The ML-estimated band-gap energy of CuCd₂GaSe₄, for what it's worth, is 1.6 eV.

ScN₁₂ [Fm3̄m] has an ML-estimated band gap of 4.72 eV.

Here we consider SnNa₄I₆, which has an ML-estimated band-gap energy of 1.55 eV.

Furthermore, N2TeSeOCl2 exhibits an ML-estimated band gap of 2.89 eV.